# Neural-network predictions for materials that may not exist (not calculations)

ML-r2SCAN+rVV10 run on Li2UO2S2 [C2/m] finished: hole effective mass mp* = 1.90 m_0